Rb2LiMgGe15Te13 (Fmm2) by ML-r2SCAN+rVV10 => R(550 nm) 42.9 %
Ba2La2Al3 (C2/m) by ML-r²SCAN => R(550 nm) 56.0 %
TeBiSb (P3m1) by ML-r2SCAN+rVV10 => R(550 nm) 76.4 %
Hf2Ta3Cu10Pt9 (P3m1) by ML-r²SCAN => R(550 nm) 52.5 %
Ga3Zn2Sn2 (C2/m) by ML-r²SCAN => R(550 nm) 84.1 %
InFeP (P-62m) by ML-r²SCAN => R(550 nm) 54.3 %
NaNbW (P4/nmm) by ML-r²SCAN => R(550 nm) 52.7 %
Sr2PbSi2 (Cmmm) by ML-r²SCAN => R(550 nm) 39.2 %
GaSnSe (I4/mmm) by ML-r2SCAN+rVV10 => R(550 nm) 55.2 %
Tm3Ge4Sn2 (C2/m) by ML-r²SCAN => R(550 nm) 55.7 %
Pt4CoCu2Ca (R-3m) by ML-r²SCAN => R(550 nm) 60.5 %
Zr2AgGa (I4mm) by ML-r²SCAN => R(550 nm) 49.8 %
Mg5Zr12Sc18Ru25 (Immm) by ML-r²SCAN => R(550 nm) 49.0 %
YHf2WRe5 (C2221) by ML-r²SCAN => R(550 nm) 58.7 %
HfScNbZn3Co15 (P4/nmm) by ML-r²SCAN => R(550 nm) 58.6 %
Y2Pt2Si (C2/c) by ML-r²SCAN => R(550 nm) 50.1 %
InRhVO6 (Pm) by ML-r²SCAN => R(550 nm) 26.6 %
Ni3RhAu4 (Amm2) by ML-r²SCAN => R(550 nm) 62.4 %
ZrNiPdAl (P63mc) by ML-r²SCAN => R(550 nm) 44.5 %
HfScIr8Rh8 (P4/mmm) by ML-r²SCAN => R(550 nm) 71.3 %
Cs3BaBi4O12 (Im-3m) by ML-r²SCAN => R(550 nm) 14.0 %
La3Y3ThN4 (R-3m) by ML-r²SCAN => R(550 nm) 42.6 %
Mg3FePdAu (P4322) by ML-r²SCAN => R(550 nm) 65.4 %
Ni2InGe2 (C2/m) by ML-r²SCAN => R(550 nm) 56.4 %